ML estimates for materials that may not exist (not calculations):

Al0.875Ga0.125As0.875P0.125/GaAs0.5625Sb0.4375 on GaAs(001) was studied in ML-HSE06 + spin-orbit coupling (remark: this method failed a lab check), where its electron barrier from the first layer into the second equals 0.08 eV. Within ML-HSE06 + spin-orbit coupling, AlSb0.625P0.375/Ga0.25Al0.75Sb on a (001) InP substrate (remark: this method failed a lab check) is found to have an electron barrier from the first layer into the second of 0.16 eV. Within ML-HSE06 + spin-orbit coupling, GaAs/Al0.4375In0.5625As on a (110) InP substrate (remark: this method failed a lab check) is found to have an electron barrier from the first layer into the second of 0.41 eV. GaSb0.5As0.5/Al0.75In0.25As on a (001) In0.75Al0.25As substrate was studied in ML-HSE06 + spin-orbit coupling (remark: this method failed a lab check), where its electron barrier from the first layer into the second equals 0.39 eV. Within ML-HSE06 + spin-orbit coupling, In0.1875Al0.25Ga0.5625As0.375P0.625/Cd0.9375Mg0.0625S0.875Te0.125 on GaAs(110) (remark: this method failed a lab check) is found to have an electron barrier from the first layer into the second of -0.80 eV. Ga0.3125In0.6875As/InAs on a (001) GaAs substrate was studied in ML-HSE06 + spin-orbit coupling (remark: this method failed a lab check), where its electron barrier from the first layer into the second equals -0.09 eV. Si0.40625Ge0.5Sn0.09375/Ge0.40625Si0.59375 on a (001) Si0.5Ge0.5 substrate was studied in ML-HSE06 + spin-orbit coupling (remark: this method failed a lab check), where its electron barrier from the first layer into the second equals -0.12 eV. ZnTe0.125S0.875/Zn0.5625Mg0.4375S0.625Se0.375 on a (001) InP substrate was studied in ML-HSE06 + spin-orbit coupling (remark: this method failed a lab check), where its electron barrier from the first layer into the second equals 0.27 eV. Within ML-HSE06 + spin-orbit coupling, In0.625Al0.375As0.6875P0.3125/Cd0.1875Mg0.8125S0.4375Se0.5625 on a (001) In0.625Al0.375As substrate (remark: this method failed a lab check) is found to have an electron barrier from the first layer into the second of 0.34 eV. Zn0.3125Mg0.6875S0.0625Te0.9375/CdTe0.8125Se0.1875 on a (110) Hg0.4375Mg0.5625Te substrate was studied in ML-HSE06 + spin-orbit coupling (remark: this method failed a lab check), where its electron barrier from the first layer into the second equals -0.76 eV. Within ML-HSE06 + spin-orbit coupling, InP/AlAs0.125Sb0.875 on InP(001) (remark: this method failed a lab check) is found to have an electron barrier from the first layer into the second of 0.60 eV. Within ML-HSE06 + spin-orbit coupling, In0.0625Al0.625Ga0.3125Sb/InP on a (001) InP substrate (remark: this method failed a lab check) is found to have an electron barrier from the first layer into the second of -0.58 eV.